Formula  Method  Remark  Interface separation energy [J m⁻²]
bcc Na(110)/rhombohedral NiS(10-11), coincidence cell 3  ML-r²SCAN+rVV10  this method failed a lab check  1.62
rhombohedral B6P(10-11)/orthorhombic CsPbBr3(010), coincidence cell 2  ML-r²SCAN+rVV10  this method failed a lab check  1.15